Estimated by a model fitted to DFT

According to ML-r2SCAN+rVV10, orthorhombic Ag2O3(110) on α-Cr2O3(0001) has an interface separation energy of 1.36 J/m².